Estimates from a network trained on simulations for real and hypothetical materials.

When fluorine substituting for selenium in monoclinic CsTeSe₃ [P2₁/c] is calculated with ML-DFT-HSE06 (remark: further charges may be stable), the (0/+) charge transition level above the VBM is 0.28 eV.
We ran ML-DFT-r2SCAN on orthorhombic Ti₃AlFe (010) [Cmcm] and found that its vacuum work function is 4.05 eV.
We ran ML-DFT-r2SCAN on Zr3Bi3SbTe3 [P-4m2] and found that its estimated band gap is 0.00 eV.
We ran ML-r2SCANh on rhombohedral Li₂Sn₂TeS₂ [R3̄m] and found that its electronic contribution to the dielectric constant is 10.7.
When triclinic Y₃Pa₃Re₁₂B₄Ru₁₀ [P1] is calculated with ML-DFT-r2SCAN, the estimated band gap is 0.00 eV.
We ran ML-DFT-r2SCAN on monoclinic CsSbO₂ [C2/c] (300 K) and found that its lattice thermal conductivity κ_pure of isotopically pure material is 1.51 W m-1 K-1.
When trigonal MnCoSb₂ (101̄0) [P3̄m1] is calculated with ML-DFT-r2SCAN, the vacuum work function is 4.73 eV.
When orthorhombic Zr₂NbIn [Cmcm] is calculated with ML-r2SCAN, quasi-harmonic to first order, the αV/3 at 300 K (r2SCAN) is 8.4 10⁻⁶/K.
We ran ML-DFT-r2SCAN on amorphous Hf44Sb2Te42S12 (remark: a learned potential made the glass) and found that its total dielectric constant (electronic + ionic) is 19.5.
When trigonal SrHfIrO₆ [P312] is calculated with ML-r2SCAN+U (remark: without LO-TO splitting), the highest-frequency Γ mode without LO–TO splitting is 711 cm-1.
When rhombohedral Li₃Y₃SnS₈ [R3̄m] is calculated with ML-DFT-r2SCAN, the electronic contribution to the dielectric constant is 5.57.
When orthorhombic Ag₂Ti₃NbN₆ [Fmm2] is calculated with ML-DFT-r2SCAN, the enthalpy of formation is -1.03 eV per atom.
We ran an ML model of a dielectric-dependent hybrid + SOC on the CaₓPb₁₋ₓSnO₃ (x = 0.5)/KTaₓSb₁₋ₓO₃ (x = 0.25) heterojunction, coherently strained to (001)-oriented SrSnO₃ (remark: this method failed a lab check) and found that its conduction band lineup (KTa₀.₂₅Sb₀.₇₅O₃ measured from Ca₀.₅Pb₀.₅SnO₃) is -1.57 eV.
We ran ML-DFT-HSE06 on monoclinic K₈SnGeTe₄Se₄ [Cm] and found that its estimated band gap is 1.98 eV.
We ran ML-DFT-r2SCAN on tetragonal NbTh₃ [I4/mmm] and found that its r2SCAN plasma frequency is 5.27 eV.
When the (001) surface of ScTa3V6 [P21/m] is calculated with an ML model of the study of adsorption in HSE06 (starting from r2SCAN's structures), the E_ads of CH₃ (HSE06) is -0.30 eV.